Rough figures, taken from calculations and perturbed at random

| formula | system | functional | E_bind (Ba_Hf²⁻ + V_O²⁺ ⇌ (Ba_Hf-V_O)⁰, energy cost of separating the pair) [eV] |
|---|---|---|---|
| monoclinic HfO2 | substitutional Ba on the Hf site paired with a vacancy on the O sublattice | approximate HSE06 | 2.94 |